1. TiBi$_2$O$_5$ (Cmcm, No. 63): ML-r2SCAN + SOC energy separation of the spin-split valence bands 0.00 meV
2. CuLiCs$_2$F$_4$ (Fddd, No. 70): ML-r2SCAN + SOC energy separation of the spin-split valence bands 0.00 meV
3. SnNa$_2$Cs$_3$P$_3$ (Cmce, No. 64): ML-r2SCAN + SOC energy separation of the spin-split valence bands 0.00 meV
4. InAg$_3$O$_3$ (I4$_1$, No. 80): ML-r2SCAN + SOC energy separation of the spin-split valence bands 2.00 meV
5. LiHgPS4 (I-4): ML-r2SCAN + SOC energy separation of the spin-split valence bands 0.71 meV
6. Rb$_2$BrF (R$\bar{3}$m, No. 166): ML-r2SCAN + SOC energy separation of the spin-split valence bands 0.00 meV
7. PdGeS (Pca21): ML-r2SCAN + SOC energy separation of the spin-split valence bands 29.30 meV
8. ZnCdF$_4$ (P4/m, No. 83): ML-r2SCAN + SOC energy separation of the spin-split valence bands 0.00 meV